Estimated by a model fitted to DFT

crystal & method & remark & interface separation energy [J m-2] \\
\hline
B2 TiRe(100) grown on tetragonal TaMoN(001) & estimated r2SCAN+rVV10 & - & 5.46 \\
P6/mmm YB2(11-20) on Cmcm ZrSi2(001) & estimated r2SCAN+rVV10 & - & 2.24 \\
tetragonal chromium dioxide (100) grown on orthorhombic Sr2SnS4(100) & estimated r2SCAN+rVV10 & this method failed a lab check: work of separation & 0.61 \\
CaCu5-type YCo5(10-10) grown on trigonal Sb2Te(0001) & estimated r2SCAN+rVV10 & - & 1.92 \\
F-43m InAs(110) on I-42m Cu2CdSiTe4(103) & estimated r2SCAN+rVV10 & - & 0.62 \\
P-3m1 CaMg2Sb2(0001) on R-3m RbDyO2(10-11) & estimated r2SCAN+rVV10 & - & 0.77 \\
CsCl-type thorium monotelluride (110) grown on orthorhombic indium(I) bromide (010) & estimated r2SCAN+rVV10 & this method failed a lab check: work of separation & 0.77 \\
Cmcm TaB(010) on Pnma TiB(101) & estimated r2SCAN+rVV10 & - & 5.01 \\
cubic PtAl(100) grown on orthorhombic dicobalt silicide (001) & estimated r2SCAN+rVV10 & - & 3.2 \\
hexagonal titanium diboride (10-12) grown on tetragonal tantalum arsenide (001) & estimated r2SCAN+rVV10 & - & 4.14 \\
monoclinic niobium diantimonide (20-1) grown on orthorhombic Cu2SnTe3(010) & estimated r2SCAN+rVV10 & - & 0.58 \\
P-62m Pd2Si(10-10) on Im-3m Cr(111) & estimated r2SCAN+rVV10 & - & 3.78 \\